# Values estimated by a neural network (not calculations)

With ML-r2SCAN with HSE06 band edges, we obtain for F on the O site (FO) in scheelite lanthanum orthoniobate (remark: further charges may be stable) a (1+/0) defect level above the top of the valence band of 4.35 eV.